Surrogate-model predictions for possibly hypothetical materials (not calculations):

1. Ag$_4$InLu$_3$Se$_8$ (space group #187), Lu-on-Ag antisite: ML-DFT-HSE06 (remark: further charges may be stable) donor level (1+/0) above E$_v$ 0.91 eV